# Learned estimates of DFT results for possibly hypothetical materials (not calculations)

[ML-r2SCANh] Nb1 O4 Rh1 (space group P2/c): clamped-ion dielectric permittivity ε(∞) = 7.50
[ML-HSE06 with spin–orbit coupling] Si0.09375Ge0.875Sn0.03125/SiGe (Ge fraction 0.78125) heterojunction on Si(001) (remark: this method failed a lab check): valence band step from Si0.21875Ge0.78125 to Si0.09375Ge0.875Sn0.03125 = 0.21 eV
[ML-DFT-r2SCAN] Al1 Au1 Ca1 (space group P4/nmm): E_form = -0.70 eV atom⁻¹
[ML-HSE06 on a learned potential's paths] O2 Si1 (space group P42/mnm), interstitial O diffusion, path: the easiest: diffusion energy barrier = 0.44 eV
[ML-HSE06 with spin–orbit coupling] Zn0.625Cd0.375Se0.875Te0.125/Zn0.25Cd0.1875Mg0.5625S0.375Se0.625 on InP(001) (remark: this method failed a lab check): conduction band step from Zn0.625Cd0.375Se0.875Te0.125 to Zn0.25Cd0.1875Mg0.5625S0.375Se0.625 = 0.43 eV
[ML-r2SCAN+rVV10] La3 S3 Se2 Ti2 (space group Imm2), (100)-oriented surface: vacuum work function = 2.99 eV
[an ML model of a dielectric-dependent hybrid with spin–orbit coupling] BaTiO3/BaSn0.25Ti0.75O3 heterojunction on CaSnO3(001) (remark: this method failed a lab check): conduction band step from BaTiO3 to BaSn0.25Ti0.75O3 = 0.00 eV
[ML-r2SCAN+rVV10] Tl3USb3S8 (space group R-3m): electron effective mass m* = 0.38 m₀